Learned estimates of DFT results for materials that may not exist

ML-r2SCAN+rVV10 gives P42/mmc PtS(001) covered by P-3m1 TiSe2(0001), fit 2 (remark: this method failed a lab check) an ideal work of separation (W_sep) of 0.5 J m⁻². ML-r²SCAN predicts that Zn5Se3H4 [C2/m] has an electron effective mass of 0.25 m₀.